Properties predicted by machine learning for materials that may not exist

With ML-HSE06, we obtain for MnMg2CaTe2S2 (Cmce, no. 64) a predicted band gap Eg of 2.6 eV. Calculations on Zn8U3Mg6Si2N17 (R3, no. 146) with ML-r2SCANh yield a predicted band gap Eg of 2.0 eV. With ML-r2SCAN+rVV10, we obtain for Y4ZrInAgS10 (P4/mmm) (remark: without LO-TO splitting) a highest Γ-point phonon frequency of 371 cm⁻¹. With ML-r2SCAN+rVV10, we obtain for Sr6La6Ge2SN6 (Amm2) a shear modulus of 39 GPa. With ML-HSE06, we obtain for Mn_V in divanadium pentoxide (P21/m, no. 11) (remark: further charges may be stable) an E(1+/0) - E_VBM of 0.7 eV. With ML-r2SCAN, we obtain for Mg2RaSb2 (P-3m1, no. 164) an enthalpy of formation of -0.9 eV per atom. Calculations on CdS/In0.25Al0.75As on Ge(110) with ML-HSE06 with spin–orbit coupling (remark: this method failed a lab check) yield an Ec(In0.25Al0.75As) - Ec(CdS) of 0.8 eV. Calculations on a pair of Fe_Ta and Ta_Fe antisite defects in Sn9Co3FeTaLa (Amm2, no. 38) (charge: 0) with ML-r2SCAN yield a formation energy of a pair of neighbouring anti-site defects of 0.7 eV.